# Learned estimates of DFT results for real and hypothetical materials

When Dy2PtO4 in Cmce is calculated with ML-r²SCAN shifted to the HSE06 gap, the real refractive index (589 nm) is 2.46. We ran ML-r²SCAN+rVV10 on LiW2O4I2Br3 in C2/c and found that its cohesion energy is 4.59 eV atom⁻¹. When Cs4HfMo6O24Ti in Pnma, #62 is calculated with ML-HSE06, the predicted minimum vertical gap between the valence and conduction bands is 4.84 eV. When GeIrV in F-43m, #216 (at 300 K) is calculated with ML-r2SCAN, the wavenumber below which vibrational modes carry 50% of the heat current is 73.6 cm^-1. We ran ML-r²SCAN+rVV10 on YbHg(100) on Mo5Si3(101) and found that its work function of YbHg minus that of Mo5Si3 is -1.23 eV. We ran ML-r2SCAN on CrHo3Se7 in Cmcm, #63 and found that its Pugh's ratio B/G is 2.26. We ran ML-r²SCAN+SOC on BaNa2SiTe2S2 in Fmm2 and found that its r²SCAN energy gap with spin-orbit interaction is 1.86 eV. We ran ML-r2SCAN on RbKSnGe3As6 in C2/c and found that its cohesion energy is 3.06 eV atom⁻¹.